Values estimated by a neural network for materials that may not exist (not calculations).

We ran ML-r2SCAN+rVV10 on melt-quenched amorphous Hf23.6B8.3Zr2.8O65.3 (remark: a learned potential made the glass) and found that its mass density (ρ) is 7.8 g/cm^3. When the tin vanadium sulfide SnV3S6 (space group No. 193) is calculated with ML-r²SCAN, the shear modulus G is 40 GPa. We ran ML-r2SCAN with HSE06 band edges on a K vacancy defect (VK) in rubidium potassium selenide RbKSe2 (space group No. 189) (at the allowed chemical potentials that minimize its formation energy) (remark: further charges may be stable) and found that its formation energy with the Fermi level at midgap is 0.8 eV. We ran ML-r2SCAN+D3 on a-Si₁₄Sb₁₃Te₇₃ (remark: a learned potential made the glass) and found that its energy of formation (E_form) is 0.0 eV/atom. We ran ML-r²SCAN on the LaGe/AlN(000-1) contact and found that its interfacial energy σ is 1.7 J/m². When the (11-21) facet of tantalum silicide Ta2Si (space group No. 189) is calculated with ML-r²SCAN, the H adsorption energy (r2SCAN) is -1.3 eV. We ran ML-r²SCAN on the (0 0 1) facet of Ho-Cu-Pd compound Ho3Cu2Pd3 (space group No. 2) and found that its energy of adsorption of CO (r²SCAN meta-GGA) is -1.5 eV. When a Ca vacancy defect (VCa) in CaBi2SiO6 (space group No. 1) (at the allowed chemical potentials that minimize its formation energy) is calculated with ML-r2SCAN with HSE06 band edges (remark: further charges may be stable), the formation energy with the Fermi level at midgap is 0.9 eV.